# Surrogate-model predictions

[ML-r2SCAN+rVV10] bilayer SbBr3 (remark: this method failed a lab check): work of separation = 0.188 J/m²
[ML-r²SCAN] Si0.49Al0.29Sc0.22O1.25N0.33 glass (remark: a learned potential made the glass): formation energy = -2.70 eV/atom